| formula | theory | remark | Schottky barrier to the conduction band [eV] |
|---|---|---|---|
| cubic La$_{2}$O$_{3}$(110) with a tetragonal ZrH$_{2}$(101) overlayer | ML-r²SCAN+rVV10 with HSE06 band edges | this method failed a lab check | 1.22 |
| Pm-3m VRh3(100) on Pca21 ZrO2(100) | ML-r²SCAN+rVV10 with HSE06 band edges | this method failed a lab check | 1.52 |
| I4/mmm MoSi2(001) on P-4m2 AlInP2(100) [zincblende (110)], fit 2 | ML-r²SCAN+rVV10 with HSE06 band edges | this method failed a lab check | 1.03 |
| InSe(0001) [P6$_{3}$/mmc] with a hexagonal Tm(10$\bar{1}$1) overlayer | ML-r²SCAN+rVV10 with HSE06 band edges | this method failed a lab check; 4f levels left out | 0.77 |
| tetragonal Pr$_{2}$O$_{2}$S(103) with a fcc Pt(110) overlayer | ML-r²SCAN+rVV10 with HSE06 band edges | this method failed a lab check; 4f levels left out | 2.07 |
| half-Heusler ZrCoBi(100) with a cubic TiN(100) overlayer | ML-r²SCAN+rVV10 with HSE06 band edges | this method failed a lab check | 0.33 |
| Fm-3m PrH2(111) on Fm-3m Li3Sb(110), fit 4 | ML-r²SCAN+rVV10 with HSE06 band edges | this method failed a lab check; 4f levels left out | 0.19 |
| orthorhombic InGaN$_{2}$(110) [wurtzite (10-10)] with a bcc W(100) overlayer | ML-r²SCAN+rVV10 with HSE06 band edges | this method failed a lab check | -0.30 |
| half-Heusler YNiSb(100) with a fcc Pd(100) overlayer | ML-r²SCAN+rVV10 with HSE06 band edges | this method failed a lab check | 0.26 |
| Cmcm ZrSi2(010) on R-3m Ge4As2Te7(0001) | ML-r²SCAN+rVV10 with HSE06 band edges | this method failed a lab check | -0.03 |
| Fm-3m Au(110) on Fm-3m PbSe(100) | ML-r²SCAN+rVV10 with HSE06 band edges | this method failed a lab check | -0.10 |
| tetragonal Ca$_{4}$As$_{2}$O(001) with a B2 VTc(110) overlayer | ML-r²SCAN+rVV10 with HSE06 band edges | this method failed a lab check | 0.11 |
| orthorhombic GeS(100) with an α-Pt$_{2}$Si(100) overlayer | ML-r²SCAN+rVV10 with HSE06 band edges | this method failed a lab check | 0.93 |
| tetragonal InGaP$_{2}$(001) [zincblende (100)] with a cubic TmAu(110) overlayer | ML-r²SCAN+rVV10 with HSE06 band edges | this method failed a lab check; 4f levels left out | 0.81 |
| tetragonal ZnSiAs$_{2}$(110) with a trigonal Ta$_{2}$C(0001) overlayer | ML-r²SCAN+rVV10 with HSE06 band edges | this method failed a lab check | 0.80 |
| rhombohedral NaInSe$_{2}$(01$\bar{1}$2) with a fcc Al(110) overlayer, fit 3 | ML-r²SCAN+rVV10 with HSE06 band edges | this method failed a lab check | 0.06 |
| SiC(110) [F$\bar{4}$3m] with an orthorhombic Co$_{2}$Si(100) overlayer | ML-r²SCAN+rVV10 with HSE06 band edges | this method failed a lab check | 0.81 |
| tetragonal CdSnAs$_{2}$(110) with a 1T-PdTe$_{2}$(0001) overlayer | ML-r²SCAN+rVV10 with HSE06 band edges | this method failed a lab check | -0.26 |
| Pmmn CuTe(001) on P4/nmm CaHBr(001), fit 2 | ML-r²SCAN+rVV10 with HSE06 band edges | this method failed a lab check | 2.40 |
| defect chalcopyrite ZnIn$_{2}$Te$_{4}$(100) with a hexagonal Ti(10$\bar{1}$1) overlayer | ML-r²SCAN+rVV10 with HSE06 band edges | this method failed a lab check | 0.72 |
| monoclinic B$_{4}$C(010) with a tetragonal TaP(101) overlayer | ML-r²SCAN+rVV10 with HSE06 band edges | this method failed a lab check | 2.11 |
| tetragonal CdSnP$_{2}$(101) with an orthorhombic FeAl$_{6}$(100) overlayer, fit 3 | ML-r²SCAN+rVV10 with HSE06 band edges | this method failed a lab check | 0.43 |
| orthorhombic ThS$_{2}$(100) with a tetragonal TiSb$_{2}$(110) overlayer | ML-r²SCAN+rVV10 with HSE06 band edges | this method failed a lab check | -0.09 |
| trigonal La$_{2}$O$_{2}$S(0001) with a hexagonal YGa$_{2}$(0001) overlayer | ML-r²SCAN+rVV10 with HSE06 band edges | this method failed a lab check | 0.61 |
| 4H SiC(10$\bar{1}$0) with a fcc Ag(111) overlayer | ML-r²SCAN+rVV10 with HSE06 band edges | this method failed a lab check | 1.92 |
| tetragonal ZrO$_{2}$(001) with a rhombohedral Ti$_{2}$O$_{3}$(0001) overlayer | ML-r²SCAN+rVV10 with HSE06 band edges | this method failed a lab check | 0.79 |
| cubic BaO(100) with an orthorhombic Ti$_{3}$B$_{4}$(001) overlayer | ML-r²SCAN+rVV10 with HSE06 band edges | this method failed a lab check | -0.13 |
| orthorhombic La$_{4}$O$_{4}$Se$_{3}$(100) with an orthorhombic Ag$_{3}$Sn(100) overlayer | ML-r²SCAN+rVV10 with HSE06 band edges | this method failed a lab check | 0.78 |
| rhombohedral RbSmS$_{2}$(10$\bar{1}$1) with an antifluorite Ir$_{2}$P(111) overlayer, fit 2 | ML-r²SCAN+rVV10 with HSE06 band edges | this method failed a lab check; 4f levels left out | 1.12 |
| rhombohedral KNdS$_{2}$(10$\bar{1}$4) with a fcc Al(110) overlayer | ML-r²SCAN+rVV10 with HSE06 band edges | this method failed a lab check; 4f levels left out | 0.58 |
| cubic ZnSe(110) with a bcc V(110) overlayer | ML-r²SCAN+rVV10 with HSE06 band edges | this method failed a lab check | 0.18 |
| rock-salt LiF(100) with a cubic Co$_{2}$MnSi(110) overlayer | ML-r²SCAN+rVV10 with HSE06 band edges | this method failed a lab check | 5.58 |